Output of a DFT surrogate (not calculations)

[ML-r²SCAN] Hf2PtIn2 (P4/mbm): Drude plasma energy (maximum over directions) = 3.22 eV
[ML-r²SCAN with HSE06 band edges] columbite-type ZnV2O6, In_V, defect formation energy minimized over growth conditions (remark: further charges may be stable): defect formation energy of the 0 charge state for EF at the valence band edge = 4.38 eV